crystal	theory	remark	ideal work of separation (W_sep) [J/m2]
C2/c LaNbO4(010) on P63/mmc WS2(0001)	ML-r²SCAN+rVV10	this method failed a lab check	0.38
Immm RbO(001) on I-42d CuGaO2(101)	ML-r²SCAN+rVV10	this method failed a lab check	0.62
Pm-3m ZrRh3(100) on Pnma Cr3C(010)	ML-r²SCAN+rVV10	this method failed a lab check	6.08
rhombohedral LaAlO3(10-14)/PdGa(100)	ML-r²SCAN+rVV10	this method failed a lab check	1.09
Pnnm RuAs2(010) on P4/nmm HfSiS(001)	ML-r²SCAN+rVV10	this method failed a lab check	0.52
Na(100)/ZnAl2Te4(100)	ML-r²SCAN+rVV10	this method failed a lab check	0.87
Pm-3m NdCd(110) on P-3m1 Ge2Sb2Te5(0001)	ML-r²SCAN+rVV10	this method failed a lab check	1.37
Zr2Si(101)/MgO(100)	ML-r²SCAN+rVV10	this method failed a lab check	0.96
CdCl2(0001)/InP(111)A, fit 2	ML-r²SCAN+rVV10	this method failed a lab check	0.27
TiGe2(001)/ScAlCO(01-12)	ML-r²SCAN+rVV10	this method failed a lab check	1.49
AuSn4(001)/Ag2SO4(001)	ML-r²SCAN+rVV10	this method failed a lab check	0.81
InGaP2(100) [zincblende (110)]/PtAs2(110)	ML-r²SCAN+rVV10	this method failed a lab check	1.59
R-3m B6P(10-11) on P-4m2 InGaSb2(100) [zincblende (110)], fit 2	ML-r²SCAN+rVV10	this method failed a lab check	1.81
NbRh3(110)/Y3GaO6(110)	ML-r²SCAN+rVV10	this method failed a lab check	2.05
OsAl2(101)/PrOI(001)	ML-r²SCAN+rVV10	this method failed a lab check	0.25
NdSe(100)/TbHg(110)	ML-r²SCAN+rVV10	this method failed a lab check	1.31
P42/mnm IrO2(101) on Pnma Sr3SiO(010)	ML-r²SCAN+rVV10	this method failed a lab check	2.36
Pd13Te3(111)/BiPO4(10-10)	ML-r²SCAN+rVV10	this method failed a lab check	0.79
Ag2GeO3(010)/hexagonal MoTe2(0001)	ML-r²SCAN+rVV10	this method failed a lab check	0.55
YbHg(100)/A15 W(100)	ML-r²SCAN+rVV10	this method failed a lab check	3.40
I4/mmm Ba2HfS4(001) on I-42m Cu2WS4(001)	ML-r²SCAN+rVV10	this method failed a lab check	0.33
ZrH2(101)/SrCuAs(10-10)	ML-r²SCAN+rVV10	this method failed a lab check	1.09
Y3Ge5(010)/SnF3(100)	ML-r²SCAN+rVV10	this method failed a lab check	1.62
Sb(0001)/BAsO4(100)	ML-r²SCAN+rVV10	this method failed a lab check	0.19